Estimates for ideal, clean interfaces

{"compound": "Pnnm InS(101) on R-3 Ba2BiSbO6(0001)", "method": "estimated r²SCAN+rVV10", "work of separation [J/m²]": 0.89}
{"compound": "Pm-3m TmTl(111) on Pm-3m VIr3(110)", "method": "estimated r²SCAN+rVV10", "work of separation [J/m²]": 3.93}
{"compound": "PdCu3(100) (Pm-3m) on a TmNiSb(110) (F-43m) substrate", "method": "estimated r²SCAN+rVV10", "remark": "this method failed a lab check: work of separation", "work of separation [J/m²]": 2.65}
{"compound": "Ti2AlC(0001) (P6_3/mmc) on a PrB6(111) (Pm-3m) substrate", "method": "estimated r²SCAN+rVV10", "work of separation [J/m²]": 3.95}
{"compound": "In(001) (I4/mmm) on a SrN2O6(100) (Pa-3) substrate", "method": "estimated r²SCAN+rVV10", "remark": "this method failed a lab check: work of separation", "work of separation [J/m²]": 0.31}
{"compound": "P6/mmm YCo5(11-21) on P63mc BeO(11-20)", "method": "estimated r²SCAN+rVV10", "remark": "this method failed a lab check: work of separation", "work of separation [J/m²]": 1.44}
{"compound": "W(100) (Im-3m) on a NbP(103) (I4_1md) substrate", "method": "estimated r²SCAN+rVV10", "work of separation [J/m²]": 4.46}
{"compound": "LuMg(110) (Pm-3m) on a HfC(100) (Fm-3m) substrate", "method": "estimated r²SCAN+rVV10", "work of separation [J/m²]": 2.27}
{"compound": "Cu2O(110) (Pn-3m) on a Cu2CdSiTe4(110) (I-42m) substrate", "method": "estimated r²SCAN+rVV10", "work of separation [J/m²]": 1.22}
{"compound": "Y4C5(110) (Pbam) on a Co(10-11) (P6_3/mmc) substrate", "method": "estimated r²SCAN+rVV10", "work of separation [J/m²]": 3.01}
{"compound": "ZrRh3(110) (Pm-3m) on a Nb4O5(100) (P4_2/nmc) substrate", "method": "estimated r²SCAN+rVV10", "work of separation [J/m²]": 4.26}
{"compound": "Zr2Ni(110) (I4/mcm) on a Hf2Ge(112) (I4/mcm) substrate", "method": "estimated r²SCAN+rVV10", "work of separation [J/m²]": 4.22}
{"compound": "HfN(100) (Fm-3m) on a K3AuO(100) (Pm-3m) substrate", "method": "estimated r²SCAN+rVV10", "remark": "this method failed a lab check: work of separation", "work of separation [J/m²]": 0.61}
{"compound": "Pm-3n V3Si(110) on I4/m Nb4N5(001)", "method": "estimated r²SCAN+rVV10", "work of separation [J/m²]": 4.01}
{"compound": "Pb-terminated PbTiO3(100) covered by Y(0001)", "method": "estimated r²SCAN+rVV10", "remark": "this method failed a lab check: a work of adhesion's change between two substrates", "work of separation [J/m²]": 1.86}
{"compound": "Hf3Al3C5(0001) (P6_3/mmc) on a Po(100) (Pm-3m) substrate", "method": "estimated r²SCAN+rVV10", "work of separation [J/m²]": 2.05}
{"compound": "ThGe(100) (Fm-3m) on a Cu2CdSiTe4(001) (I-42m) substrate", "method": "estimated r²SCAN+rVV10", "remark": "this method failed a lab check: work of separation", "work of separation [J/m²]": 1.22}
{"compound": "NbN(10-12) (P-6m2) on an Ag(111) (Fm-3m) substrate", "method": "estimated r²SCAN+rVV10", "work of separation [J/m²]": 2.58}
{"compound": "ScAlO3(100) (Pnma) on a MgTiO3(10-14) (R-3) substrate", "method": "estimated r²SCAN+rVV10", "work of separation [J/m²]": 2.44}
{"compound": "WS2(0001) (P6_3/mmc) on a CaWO4(101) (I4_1/a) substrate", "method": "estimated r²SCAN+rVV10", "work of separation [J/m²]": 0.34}
{"compound": "SrRuO3(100) (Pnma) on a Pd4Se(100) (P-42_1c) substrate", "method": "estimated r²SCAN+rVV10", "work of separation [J/m²]": 2.13}
{"compound": "YPtSb(110) (F-43m) on a CdS(11-20) (P6_3mc) substrate", "method": "estimated r²SCAN+rVV10", "work of separation [J/m²]": 1.13}
{"compound": "PtCoO2(01-12) (R-3m) on a CuAu3(110) (Pm-3m) substrate", "method": "estimated r²SCAN+rVV10", "work of separation [J/m²]": 1.85}
{"compound": "R3m Ga3PO7(11-20) on Fm-3m NaI(100)", "method": "estimated r²SCAN+rVV10", "work of separation [J/m²]": 1.03}
{"compound": "Ru4Si3(001) (Pnma) on a TaN(11-20) (P-6m2) substrate", "method": "estimated r²SCAN+rVV10", "work of separation [J/m²]": 3.65}
{"compound": "Pm-3m TbHg(110) on Fm-3m K2Pt(111)", "method": "estimated r²SCAN+rVV10", "remark": "this method failed a lab check: work of separation", "work of separation [J/m²]": 1.09}
{"compound": "Hf3AlN(021) (Cmcm) on a Mo(110) (Im-3m) substrate", "method": "estimated r²SCAN+rVV10", "work of separation [J/m²]": 4.71}
{"compound": "MgCu2(110) (Fd-3m) on an Os(0001) (P6_3/mmc) substrate", "method": "estimated r²SCAN+rVV10", "work of separation [J/m²]": 3.91}
{"compound": "W(110) (Im-3m) on a V(111) (Im-3m) substrate", "method": "estimated r²SCAN+rVV10", "work of separation [J/m²]": 5.74}
{"compound": "Ag(111) on CdF2(110) (fluorite structure)", "method": "estimated r²SCAN+rVV10", "remark": "this method failed a lab check: a work of adhesion's change between two substrates", "work of separation [J/m²]": 0.91}
{"compound": "MoO2(100) (P4_2/mnm) on a Sm2O2Se(01-11) (P-3m1) substrate", "method": "estimated r²SCAN+rVV10", "remark": "this method failed a lab check: work of separation", "work of separation [J/m²]": 0.9}
{"compound": "P63/mcm Hf5Si3(0001) on P42/mnm MgF2(100)", "method": "estimated r²SCAN+rVV10", "remark": "this method failed a lab check: work of separation", "work of separation [J/m²]": 0.8}